Surrogate-model predictions

compound	functional	remark	work of separation [J/m²]
PbF2(111)–Al3Sc(111) interface	ML-r²SCAN+rVV10	this method failed a lab check: a work of adhesion's change between two substrates	1
Sc3InN(111) [Pm-3m] on top of Mg(10-11) [P6_3/mmc]	ML-r²SCAN+rVV10	-	2.04
ScAl3(111) [Pm-3m] on top of Nd2O3(0001) [P-3m1]	ML-r²SCAN+rVV10	this method failed a lab check: work of separation	1.18
Ni3Se2(01-12) [R32] on top of Co2FeAl(100) [Fm-3m]	ML-r²SCAN+rVV10	-	2.58
ZrO2(100) [P4_2/nmc] on top of Dy2O3(110) [Ia-3]	ML-r²SCAN+rVV10	-	3.14
Cr3Si(111) [Pm-3n] on top of TiTe2(0001) [P-3m1]	ML-r²SCAN+rVV10	-	2.12
Ti(10-10) [P6_3/mmc] on top of MoSi2(001) [I4/mmm]	ML-r²SCAN+rVV10	-	4.44
CaPtO3(010) [Cmcm] on top of SrSi6N8(100) [Imm2]	ML-r²SCAN+rVV10	-	1.36
TiAl(001) [P4/mmm] on top of NiSb(10-11) [P6_3/mmc]	ML-r²SCAN+rVV10	-	4.14
LuMg(111) [Pm-3m] on top of NiSi2(111) [Fm-3m]	ML-r²SCAN+rVV10	-	2.76
P42/mnm IrO2(110) on P4/nmm LiOH(001)	ML-r²SCAN+rVV10	this method failed a lab check: work of separation	0.5
NiGe(001) [Pnma] on top of Hf(10-10) [P6_3/mmc]	ML-r²SCAN+rVV10	-	3.77